About these data: all values are estimated by a machine-learned model of the named method and are neither calculated nor measured. Some random noise has been added.

ML-HSE06 | a single C interstitial added to a vacant site bordered by three P in substitutional positions in Si (remark: all defects neutral) | incremental interstitial binding energy | 2.16 eV
ML-HSE06 puts the binding energy (cost of moving the two defects far apart, all species neutral) for SiGe (F-43m) with a single O atom replacing Si sitting right next to one N atom in an interstitial position at about 1.8 eV.
For a system consisting of an interstitial Pt atom adjacent to an extra Li atom between lattice sites in Ge, the ML-HSE06 binding energy (energy released when two neutral defects form a neutral pair) is 0.74 eV.
In this work, the attachment energy (one extra neutral interstitial joining a neutral cluster, positive if bound) for an extra Cr atom between lattice sites held at a single Sb2V defect in silicon at the ML-HSE06 level is 2.5 eV.
Our ML-HSE06 estimate of the neutral complex binding energy for SiGe, ordered as zinc blende (the real alloy is random) with substitutional S on the Si site sitting right next to the Ag_i defect is about 1.10 eV.
Note that the ML-HSE06 total complex binding energy (summed formation energies of the neutral constituents minus that of the neutral cluster) for a vacancy with three Ga and one Te on neighbouring lattice sites in silicon is 6.8 eV.
Using ML-HSE06, we find that the interstitial-to-cluster binding energy for interstitial Ni attached to a vacancy with one Mg on neighbouring lattice sites in Ge (remark: all defects neutral) is 1.95 eV.
Within the ML-HSE06 approximation, the pairing energy (isolated neutral defects minus neutral pair, positive if bound) for the first-neighbour pair formed by Cd substituting for Si and Hf substituting for Ge in SiGe takes the value 0.5 eV.
At the ML-HSE06 level, the neutral-pair binding energy (positive when the pair is more stable than its separate neutral parts) for the N interstitial next to a single Pt atom replacing Si in silicon is about 0.9 eV.
Note on a pair of adjacent defects in SiGe (F-43m) comprising substitutional W on the Ge site and an interstitial Co atom: binding energy (separated minus paired, all defects neutral) with ML-HSE06 is 1.6 eV.
For the defect in Ge (Fd-3m) made by adding interstitial Hf to a complex of one vacancy and four Se on adjoining lattice sites, the incremental binding energy (separate cluster and interstitial minus the combined complex, all neutral) expected from ML-HSE06 is about 2.0 eV.
Entry for Ge (Fd-3m) with the Pd interstitial sitting right next to an extra Cu atom between lattice sites: ML-HSE06 binding energy (drop in energy from two distant neutral defects to one neutral pair) = 0.5 eV.
The predicted defect-pair binding energy (all species neutral, positive for attraction) for a single vacancy paired with Cl at an interstitial site at nearest-neighbour distance in Ge, using ML-HSE06, is 2.26 eV.
System: Sr on the Si sublattice directly beside the Na_Si substitutional defect in silicon; functional: ML-HSE06; association energy (energy released on pairing, with all species neutral): 3.1 eV.
The ML-HSE06 defect-pair binding energy for Co at an interstitial site paired with the Au_i defect at nearest-neighbour distance in germanium (remark: all defects neutral) is 0.5 eV.
Applied to interstitial Li and the W_Ge substitutional defect side by side in SiGe, ML-HSE06 gives the neutral-state binding energy as about 1.4 eV.
The ML-HSE06 result for the pair binding energy (neutral charge states, negative if unbound) of the 1NN complex of an interstitial Pd atom with Na at a site normally held by Si in silicon is 2.9 eV.
According to ML-HSE06, the binding energy (energy released when two neutral defects form a neutral pair) for SiGe, ordered as zinc blende (the real alloy is random) containing an extra Co atom between lattice sites and the Pd interstitial as nearest neighbours equals 0.6 eV.
